Machine-learning estimates, not calculations

crystal	theory	remark	work of separation [J m-2]
cubic ScPd<sub>3</sub>(100) on hexagonal Al<sub>5</sub>C<sub>3</sub>N(0001)	estimated r2SCAN+rVV10	this method failed a lab check: work of separation	2.19
hexagonal SrCuAs(0001) on hexagonal Li<sub>3</sub>P(10-10)	estimated r2SCAN+rVV10	-	1.15